Crystal, Space group, Functional, Result
K₆HBr₃Cl₂, C2/m, ML-r2SCAN+rVV10, valence-band hole effective mass 14.2 m_0
Fr2CaH4, I4/mmm, ML-DFT-r2SCAN, valence-band hole effective mass 1.47 m_0
CaV₃O(AsO₄)₃, P-1, ML-r2SCAN+U, valence-band hole effective mass 7.4 m_0
YLu₃Cr₆O₂₄, P2₁/m, ML-DFT-r2SCAN, valence-band hole effective mass 14.7 m_0
SrCa2SnH2, Cmcm, ML-DFT-r2SCAN, valence-band hole effective mass 0.42 m_0
K₂Cu₃S₂F₁₃, Cmm2, ML-DFT-r2SCAN, valence-band hole effective mass 10.7 m_0
Y₇Ho₂Al₂V₈AsO₃₈, C2/c, ML-DFT-r2SCAN, valence-band hole effective mass 13.0 m_0
C₂₆H₃₀Hf₄O₉, P1, ML-r2SCAN+rVV10, valence-band hole effective mass 11.2 m_0
Zn₃AlPS₃, Immm, ML-DFT-r2SCAN, valence-band hole effective mass 0.63 m_0
NaNdSe2, R-3m, ML-r2SCAN+rVV10, valence-band hole effective mass 0.94 m_0
C₂H₆N₃O₄PS, Cc, ML-r2SCAN+rVV10, valence-band hole effective mass 10.2 m_0
Li₂NdBS₄, Pc, "an ML model of a calculation of effective masses (r2SCAN on HSE06's structure, without spin-orbit coupling)", mean hole effective mass m_h* 0.91 m_0
CsBiP2Se6, P21, ML-r2SCAN+rVV10, valence-band hole effective mass 2.29 m_0
Ag2CeBr6, R-3, ML-r2SCAN+rVV10, valence-band hole effective mass 3.8 m_0
CsGdCoWO₆, P2₁, ML-r2SCAN+U, valence-band hole effective mass 8.3 m_0
Ca₃Hf₃CrAg₁₁F₃₂, I-4, ML-DFT-r2SCAN, valence-band hole effective mass 21.1 m_0